Fe on the Si site in Ag<sub>10</sub>Si<sub>4</sub>O<sub>13</sub> (P-1) was studied in ML-DFT-HSE06 (remark: further charges may be stable), where its transition level below conduction band (+1/0) equals 1.34 eV. Bi vacancy in SrMg2Bi2 (P-3m1) was studied in ML-DD-RSH-CAM (remark: further charges may be stable), where its transition level below conduction band (+1/0) equals 0.22 eV. Within ML-DFT-HSE06, Sr on the Ag site in barium silver antimonide BaAgSb (P6<sub>3</sub>/mmc) (remark: further charges may be stable) is found to have a transition level below conduction band (+1/0) of 0.01 eV. Si on the Al site in CrVO4-type AlPO<sub>4</sub> was studied in ML-DFT-HSE06 (remark: further charges may be stable), where its transition level below conduction band (+1/0) equals 1.42 eV. A N-site vacancy in strontium titanium nitride SrTiN<sub>2</sub> (P4/nmm) was studied in ML-r²SCAN with HSE06 band edges (remark: further charges may be stable), where its transition level below conduction band (+1/0) equals 0.00 eV. Within ML-r²SCAN+rVV10 with HSE06 band edges, Y on Ag's site in Ag2Ga2TeSe3 (C2) (remark: further charges may be stable) is found to have a transition level below conduction band (+1/0) of 0.11 eV. A Te-site vacancy in CoPTe (Pbca) was studied in ML-DD-RSH-CAM (remark: further charges may be stable), where its transition level below conduction band (+1/0) equals 0.40 eV. Within ML-r²SCAN with HSE06 band edges, H in an interstitial position in magnesium molybdenum oxide Mg<sub>3</sub>Mo<sub>2</sub>O<sub>9</sub> (P2<sub>1</sub>/m) (remark: further charges may be stable) is found to have a transition level below conduction band (+1/0) of 1.61 eV. Within ML-DD-RSH-CAM, Si on Ga's site in InGa3As4 (P-43m) (remark: further charges may be stable) is found to have a transition level below conduction band (+1/0) of 0.00 eV. Ge on the Zn site in ZnGeAsP (Cc) was studied in ML-r²SCAN with HSE06 band edges (remark: further charges may be stable), where its transition level below conduction band (+1/0) equals 0.39 eV. Within ML-r²SCAN with HSE06 band edges, Ni on the Cu site in CuInSeS (Cc) (remark: further charges may be stable) is found to have a transition level below conduction band (+1/0) of 0.31 eV. A Ba-site vacancy in barium yttrium oxide Ba<sub>3</sub>Y<sub>2</sub>O<sub>6</sub> (Cmce) was studied in ML-r²SCAN with HSE06 band edges (remark: further charges may be stable), where its transition level below conduction band (+1/0) equals 3.86 eV. Within ML-DFT-HSE06, Dy on the Sr site in Sr<sub>2</sub>OSe (P4/nmm) (remark: further charges may be stable; 4f levels left out) is found to have a transition level below conduction band (+1/0) of 0.01 eV. La on the Ca site in calcium magnesium germanide CaMgGe (Pnma) was studied in ML-DD-RSH-CAM (remark: further charges may be stable), where its transition level below conduction band (+1/0) equals 0.00 eV. Cl on the O site in yttrium cobalt oxide YCoO<sub>3</sub> (Pnma) was studied in ML-r²SCAN with HSE06 band edges (remark: further charges may be stable), where its transition level below conduction band (+1/0) equals 0.78 eV. Within ML-DFT-HSE06, a Ge-site vacancy in Mg<sub>2</sub>GeSiP<sub>4</sub> (I-4) (remark: further charges may be stable) is found to have a transition level below conduction band (+1/0) of 1.24 eV. In on Mg's site in Mg2CdZnSe4 (I-42m) was studied in ML-r²SCAN+rVV10 with HSE06 band edges (remark: further charges may be stable), where its transition level below conduction band (+1/0) equals 0.05 eV. Pt on the Cu site in Cu<sub>2</sub>CdSiSeS<sub>3</sub> (Cm) was studied in ML-DD-RSH-CAM (remark: further charges may be stable), where its transition level below conduction band (+1/0) equals 1.42 eV. Within ML-DFT-HSE06, a Ga-site vacancy in Ga<sub>7</sub>BAs<sub>8</sub> (F-43m) (remark: further charges may be stable) is found to have a transition level below conduction band (+1/0) of 1.07 eV. Within ML-r²SCAN+rVV10 with HSE06 band edges, F on the Se site in barium palladium selenide BaPdSe<sub>2</sub> (Cmcm) (remark: further charges may be stable) is found to have a transition level below conduction band (+1/0) of 0.42 eV. Within ML-r²SCAN+rVV10 with HSE06 band edges, Cr on the Cd site in CdGeTe<sub>2</sub> (R-3m) (remark: further charges may be stable) is found to have a transition level below conduction band (+1/0) of 0.29 eV. Within ML-r²SCAN with HSE06 band edges, P on the Si site in L21 Fe<sub>2</sub>TiSi (remark: further charges may be stable) is found to have a transition level below conduction band (+1/0) of 0.09 eV. Within ML-DFT-HSE06, Ge on P's site in Ba3Sn2P4 (P21/c) (remark: further charges may be stable) is found to have a transition level below conduction band (+1/0) of 1.20 eV. Within ML-DFT-HSE06, Cd on the As site in Ba<sub>3</sub>Si<sub>2</sub>As<sub>4</sub> (C2/c) (remark: further charges may be stable) is found to have a transition level below conduction band (+1/0) of 0.31 eV.